All results below come from a machine-learned surrogate that estimates what the named method would give; none is a calculation or measurement. Some random noise has been added.

This section concerns the ZrSi (FeB type)/Si(110) interface with substitutional Sb (remark: an idealized interface), whose minimum segregation energy (interface minus semiconductor interior, at the most favourable site) in ML-estimated r2SCAN is -0.2 eV.
What does ML-estimated r2SCAN give for the dopant segregation energy of P substituting for Si at the interface between amorphous Nb2O5 and Si(001) (remark: an idealized interface; a learned potential made the glass)? -0.84 eV.
The ML-estimated HSE06 functional places the defect-pair binding energy (all species neutral, positive for attraction) for the nearest-neighbour configuration of the Ca_Ge substitutional defect and the Fe_Si substitutional defect in SiGe, ordered as zinc blende (the real alloy is random) at 1.6 eV.
The entry for substitutional Sb on the Ge site and Li occupying one Ge site side by side in SiGe, ordered as zinc blende (the real alloy is random) records the ML-estimated HSE06 pair binding energy (energy of the isolated neutral defects minus that of the neutral pair) as 1.6 eV.
